Estimated by a model fitted to DFT

Crystal & Symmetry & Case & Functional & Result \\
\hline
rhombohedral LaAlO3 & R-3c & substitutional Na on the Al sublattice beside Cu in place of one Al atom & estimated HSE06 & binding energy of the -2 complex 0.36 eV \\
diamond cubic Si & Fd-3m & complex of a single Au atom replacing Si and Ag at a site normally held by Si at nearest-neighbour separation & surrogate HSE06 & binding energy for E_F pinned at the valence band's top 1.47 eV \\
monoclinic HfO2 & - & complex of Cd at a site normally held by Hf and C at a site normally held by Hf at nearest-neighbour separation & ML-HSE06 & binding energy of the complex formed via C_Hf(+2) + Cd_Hf(0) → C_Hf–Cd_Hf(+2) 1.36 eV \\
α-Al2O3 & - & W occupying one Al site with interstitial Cu as its nearest neighbour & ML-predicted HSE06 & energy released by the reaction W_Al(+1) + Cu_i(+1) → W_Al–Cu_i(+2) 0.16 eV \\
wurtzite GaN & - & P_Ga-Be_i pair & ML-estimated HSE06 & binding energy associated with P_Ga(0) + Be_i(+2) + 2 e⁻ → P_Ga–Be_i(0) 1.6 eV \\
crystalline InGaZnO4, with Ga and Zn ordered in rows & - & boron substituting for zinc next to magnesium on the gallium site & ML-predicted HSE06 & pair binding energy at total charge 0 0.53 eV \\
Hf0.5Zr0.5O2 in hafnia's polar orthorhombic form, with Hf and Zr in alternate (001) planes & - & H_i defect directly beside As on the O sublattice & surrogate HSE06 & binding energy (positive if they attract) (Fermi level at the host's own trapped hole's level) -0.67 eV \\
3C-GaP & - & complex of Zr on the Ga sublattice and the Sn_Ga substitutional defect at nearest-neighbour separation & estimated HSE06 & complex binding energy with E_F at the conduction band's bottom 0.43 eV \\